Task: estimate the ML-DFT (r2SCAN) result for MoVAs4 (Cm).
Answer: bulk modulus 135 GPa

Task: estimate the ML-r2SCAN+rVV10 and HSE06 result for C10Te8Cl2MnN2 (C2/m).
Answer: electronic permittivity 6.22

Task: estimate the ML-r2SCAN with HSE06 band edges result for F vacancy in Rb5Y2Ge4O13F (P21/m) (remark: further charges may be stable).
Answer: transition level above valence band (+1/0) 4.07 eV

Q: What does ML-DFT (r2SCAN) give for ErGa2/InGaP2(001)?
A: The interface energy is -0.02 J/m².

Task: estimate the ML-r2SCAN+rVV10 with HSE06 band edges result for SiO2(100) (P4_12_12) with a tetragonal BaTiO3(100) overlayer.
Answer: valence offset (film less substrate) 1.41 eV

Task: estimate the ML model of a dielectric-dependent hybrid + SOC result for the K0.5Ag0.5TaO3/Sr0.5Pb0.5SnO3 heterojunction, strained to LaAl0.5In0.5O3 (001) (remark: this method failed a lab check).
Answer: electron barrier from the first layer into the second 0.14 eV

Q: What does ML-hybrid DFT (HSE06) give for WCrLa3O6S3 (P6_3/m)?
A: The electronic permittivity is 5.78.

Q: What does ML-r2SCAN with HSE06's shift give for amorphous In17Si9Se74 (remark: a learned potential made the glass; this method failed a lab check)?
A: The estimated Tauc gap is 1.47 eV.

Task: estimate the ML-DFT (r2SCAN) result for a neutral platinum vacancy in PtSi2As4 (P2_1/c) (Pt-rich regime).
Answer: formation energy 3.87 eV

Q: What does ML-r2SCAN+U+rVV10 give for CoKCsCl4 (P2_1/m)?
A: The hole mass is 8.8 m_e.

Task: estimate the ML-DFT (r2SCAN) result for Hf2Sc4In3Ga6 (Cmc21).
Answer: shear modulus 55 GPa

Task: estimate the ML-r2SCAN+rVV10 result for Ca(001) deposited on Ga-ended Ti2GaC(0001) (remark: this method failed a lab check).
Answer: work of separation 1.84 J/m²

Task: estimate the ML-r2SCAN+rVV10 result for C4H9NO(011) (P2_1/c).
Answer: surface energy 0.16 J/m²

Task: estimate the ML-DFT (r2SCAN) result for TaGaSr2O6 (P-1).
Answer: hole mass 2.09 m_e

Task: estimate the ML-r2SCAN+rVV10 with HSE06 band edges result for scheelite-type SrZnF4(001) with a trigonal SiO2(10-10) overlayer.
Answer: valence offset (film less substrate) 0.78 eV

Q: What does ML-DFT (r2SCAN) give for the (10-10) surface of K2NaB3H12 (P63/m) (from the bulk band edges)?
A: The ionization energy is 6.82 eV.

Q: What does ML-DFT (r2SCAN) give for amorphous InGaS (atomic ratio In:Ga:S = 46:39:15) (remark: a learned potential made the glass)?
A: The static dielectric constant is 25.1.

Q: What does ML-DFT (r2SCAN) give for LaCu2/CdSe(000-1)?
A: The interface energy is -1.75 J/m².

Task: estimate the ML-DFT (r2SCAN) result for Bi2La2Ca (Pnma).
Answer: bulk modulus 42.2 GPa

Task: estimate the ML-r2SCAN+rVV10 result for amorphous W60Y40 oxynitride with 52% N (remark: a learned potential made the glass).
Answer: density 7.19 g/cm³

Task: estimate the ML-r2SCAN+rVV10 result for Cd4ZnSe5 (R-3m).
Answer: electron effective mass 0.138 electron masses

Q: What does ML-r2SCAN+rVV10 give for GaLi5S4 (Cm) (300 K)?
A: The isotopically pure lattice thermal conductivity is 2.78 W/(m K).

Q: What does ML-DFT (r2SCAN) give for the (114) surface of Y2Ni4ZnP3 (P-4m2)?
A: The work function is 3.99 eV.

Task: estimate the ML-DFT (r2SCAN) result for Hf3Ga3Si3Sn4Pt2 (I-4m2).
Answer: shear modulus 54 GPa

Q: What does ML-DFT (r2SCAN) give for CuNi3H8O8 (P-3m1)?
A: The electronic permittivity by r2SCAN is 3.67.

Q: What does ML-hybrid DFT (HSE06) give for PdK2H6 (Fm-3m)?
A: The estimated band gap is 4.45 eV.

Q: What does ML-DFT (r2SCAN) give for PtF2 (P3_121)?
A: The hole mass is 3.5 m_e.

Task: estimate the ML-DFT (r2SCAN) result for Pt2Y3Tb2O11(10-10) (P-6c2).
Answer: surface energy 1.31 J/m²

Task: estimate the ML-r2SCAN+rVV10 result for Hg2Sr2Te3I2 (P-3m1).
Answer: shear modulus 9.1 GPa

Task: estimate the ML-DFT (r2SCAN) result for Mg9Al2BPt4Rh (Cmcm).
Answer: estimated band gap 0.00 eV

Q: What does ML-r2SCAN+rVV10 give for Pa8AsSe3O4 (R-3m)?
A: The estimated band gap is 0.00 eV.

Q: What does ML-r2SCAN+rVV10 give for Al9P7Te3 (Cm)?
A: The shear modulus is 40.3 GPa.